# Machine-learning estimates for materials that may not exist (not first-principles results)

Calculations on diffusion of interstitial gallium in monoclinic Al$_2$GaAs$_3$ in Cc (ion charge: 2, path: the easiest) with ML-HSE06 on a learned potential's paths yield a migration barrier of 0.94 eV.
Calculations on V$_{\mathrm{O}}$ migration in triclinic Bi$_8$As$_8$O$_{23}$ in P1 (ion charge: 1, path: the easiest) with ML-r²SCAN on a learned potential's paths yield a migration barrier of 0.61 eV.
Calculations on diffusion of interstitial barium in tetragonal SnBa$_2$O$_4$ in P4$_1$22 (ion charge: 2, path: the easiest) with ML-HSE06 on a learned potential's paths yield a migration barrier of 0.27 eV.
Calculations on diffusion of interstitial potassium in triclinic KC$_6$S$_3$NH$_2$Br$_2$ in P$\bar{1}$ (ion charge: 1, path: the easiest) with ML-HSE06 on a learned potential's paths yield a migration barrier of 0.39 eV.
With ML-r²SCAN on a learned potential's paths, we obtain for Zn migration by the vacancy mechanism in Zn3In2O6 in I4/mmm (charge: 2, path: the easiest) a migration barrier of 0.66 eV.
Calculations on V$_{\mathrm{Te}}$ migration in hexagonal GaInTe$_3$ in P6$_3$/mmc (ion charge: -2, path: the easiest) with ML-HSE06 on a learned potential's paths yield a migration barrier of 0.86 eV.
Calculations on Te migration by the vacancy mechanism in SnSb2Te4 in R-3m (charge: -2, path: the easiest) with ML-HSE06 on a learned potential's paths yield a migration barrier of 0.96 eV.
With ML-r²SCAN on a learned potential's paths, we obtain for diffusion of interstitial cadmium in monoclinic CdSc$_2$Ba$_2$Se$_6$ in P2 (ion charge: 2, path: the easiest) a migration barrier of 0.49 eV.
With ML-r²SCAN on a learned potential's paths, we obtain for diffusion of interstitial nickel in monoclinic PtNiNd$_2$O$_6$ in P2$_1$/c (ion charge: 2, path: the easiest) a migration barrier of 1.05 eV.
Calculations on O migration by the vacancy mechanism in PoZr3O8 in I-42m (charge: -2, path: the easiest) with ML-r²SCAN on a learned potential's paths yield a migration barrier of 0.49 eV.
Calculations on V$_{\mathrm{Sr}}$ migration in monoclinic Al$_4$Sc$_2$Sr$_6$O$_{15}$ in C2 (ion charge: 1, path: the easiest) with ML-r²SCAN on a learned potential's paths yield a migration barrier of 1.77 eV.
Calculations on V$_{\mathrm{Se}}$ migration in trigonal GaHgSeBr in P3m1 (ion charge: 2, path: the easiest) with ML-r²SCAN+rVV10 on a learned potential's paths yield a migration barrier of 0.95 eV.
Calculations on diffusion of interstitial palladium in tetragonal InAu$_4$Pd$_5$ in P4/mmm (path: the easiest) with ML-r²SCAN on a learned potential's paths yield a migration barrier of 0.36 eV.
With ML-r²SCAN+U on a learned potential's paths, we obtain for diffusion of interstitial oxygen in tetragonal MoNi$_2$O$_4$ in I4$_1$/amd (ion charge: -2, path: the easiest) a migration barrier of 0.60 eV.
Calculations on V$_{\mathrm{Cl}}$ migration in tetragonal Co$_3$Cs$_{10}$Se$_2$Cl$_{20}$ in P4/mmm (ion charge: -1, path: the easiest) with ML-r²SCAN+rVV10 on a learned potential's paths yield a migration barrier of 0.63 eV.
Calculations on Si migration by the vacancy mechanism in CrSi23O48 in P1 (charge: 1, path: the easiest) with ML-HSE06 on a learned potential's paths yield a migration barrier of 2.34 eV.
With ML-r²SCAN on a learned potential's paths, we obtain for S migration by the vacancy mechanism in CaSO4 in I-4 (charge: 2, path: the easiest) a migration barrier of 1.46 eV.
With ML-HSE06 on a learned potential's paths, we obtain for diffusion of interstitial strontium in hexagonal SrSe$_2$ in P6$_3$/m (ion charge: 2, path: the easiest) a migration barrier of 0.50 eV.
Calculations on diffusion of interstitial Te in beryllium mercury telluride BeHgTe2 in No. 26 (path: the easiest) with ML-r²SCAN+rVV10 on a learned potential's paths yield a migration barrier of 0.14 eV.
With ML-r²SCAN on a learned potential's paths, we obtain for Vac$_{\mathrm{N}}$ migration in cubic VHf$_7$N$_8$ in Fm$\bar{3}$m (path: the easiest) a migration barrier of 3.35 eV.
Calculations on O migration by the vacancy mechanism in BeSe2O5 in R3 (charge: -2, path: the easiest) with ML-HSE06 on a learned potential's paths yield a migration barrier of 0.67 eV.
With ML-r²SCAN on a learned potential's paths, we obtain for P migration by the interstitial mechanism in FrNa2P in Pmmn (path: the easiest) a migration barrier of 0.68 eV.
With ML-r²SCAN on a learned potential's paths, we obtain for V$_{\mathrm{O}}$ migration in monoclinic Hf$_4$CaSr$_3$O$_{12}$ in Pm (ion charge: -2, path: the easiest) a migration barrier of 0.73 eV.
With ML-r²SCAN on a learned potential's paths, we obtain for V$_{\mathrm{O}}$ migration in rhombohedral CrIn$_6$O$_{12}$ in R$\bar{3}$ (ion charge: -2, path: the easiest) a migration barrier of 0.80 eV.